At the ML-r2SCAN+rVV10 level, Ag3SbO3 in Cmc2_1, No. 36 shows a formation energy of -0.7 eV/atom.

According to ML-r2SCAN+U, the SrBiCdFeO6(1 0 0) surface in P2_1, No. 4 (from the bulk band edges) has an ionisation energy of 6.3 eV.

According to ML-r2SCAN+rVV10, Fm-3m RbF(100) on Im-3m W(110) (remark: this method failed a lab check) has a work of separation per unit area of 0.6 J/m2.

At the ML-r²SCAN level, Sr5Ga8 in C2/m, No. 12 shows a bulk modulus K of 41 GPa.